Surrogate-model predictions

formula	symmetry	case	theory	result
TiO2	-	-1 state of interstitial I atoms, rutile	estimated r2SCAN	diffusion barrier 1.4 eV
Y2O3	Ia-3	interstitial chlorine diffusion, bixbyite, charge +1	ML-HSE06	migration barrier 1.79 eV
Si	-	+1 state of Li_Si with a neighbouring V_Si, diamond-cubic	ML-predicted r2SCAN	migration barrier 1.4 eV
4H-SiC	-	+5 state of the interstitial Ta atom	ML-predicted r2SCAN	energy barrier for diffusion (excluding formation) 2.25 eV
C	-	-2 state of diffusing O interstitials, diamond-cubic	ML-estimated HSE06	hopping barrier for long-range diffusion 3.19 eV
tetragonal ZrO2	-	Co atom at an interstitial site with charge +3	surrogate r2SCAN	migration barrier 2.42 eV
rhombohedral LiTaO3	-	substitutional Te on the O sublattice diffusing with a O vacancy carrying total charge 0	estimated r2SCAN	migration enthalpy 3.45 eV
rutile GeO2	-	C_Ge–V_Ge complex in charge state -4	estimated r2SCAN	energy barrier for diffusion (excluding formation) 2.82 eV
HfZrO4	Pc	N atom at an interstitial site [-1], ordered ferroelectric	estimated r2SCAN	rate-limiting migration barrier 0.87 eV
HfSiO4	I41/amd	interstitially diffusing Bi carrying total charge -1, zircon-type	surrogate r2SCAN	rate-limiting migration barrier 0.52 eV
fcc Cu	-	F_Cu bound to a nearest-neighbour Cu vacancy	ML-estimated r2SCAN	migration energy 0.7 eV
SrTiO3	I4/mcm	Ni migration by the interstitial mechanism, tetragonal, charge +2	surrogate HSE06	migration barrier 2.02 eV
Al	Fm-3m	Ni migration by the vacancy mechanism, fcc, on Al's site, paired with a vacancy of Al	ML-predicted r2SCAN	hopping barrier for long-range diffusion 0.87 eV
zinc-blende ZnS	-	+2 state of the Hf interstitial	surrogate r2SCAN	migration enthalpy 1.3 eV
AlAs	-	mobile interstitial Sn carrying total charge 0, zinc-blende	ML-r2SCAN	kinetic barrier to long-range diffusion 1.01 eV
orthorhombic YF3	-	interstitial Sb atoms in charge state +3	ML-estimated r2SCAN	diffusion barrier 1.6 eV
α-Al2O3	-	mobile interstitial Ni [+1]	surrogate r2SCAN	migration barrier 2.03 eV
TaC	Fm-3m	tin hopping via vacancies, rock-salt, on Ta's site, paired with a vacancy of Ta	ML-r2SCAN	migration barrier 4.92 eV
CaF2	Fm-3m	Au migration by the interstitial mechanism, fluorite-type, charge +2	estimated HSE06	migration energy 1.95 eV
zinc-blende GaP	-	vacancy-assisted I on P sites (with V_P) [+3]	ML-predicted HSE06	energy barrier for diffusion (excluding formation) 2.81 eV
fcc Pt	-	Ta on Pt moving with a neighbouring V_Pt	ML-predicted r2SCAN	long-range migration barrier 1.49 eV
SnO2	-	W_i in charge state +2, rutile	estimated r2SCAN	migration energy 1.42 eV
Si3N4	P63/m	migration of interstitial Sb, β-phase, charge +1	ML-estimated r2SCAN	long-range migration barrier 0.11 eV
NiSi2	Fm-3m	Mg migration by the vacancy mechanism, fluorite-type, on Si's site, paired with a vacancy of Si	surrogate r2SCAN	migration energy 1.95 eV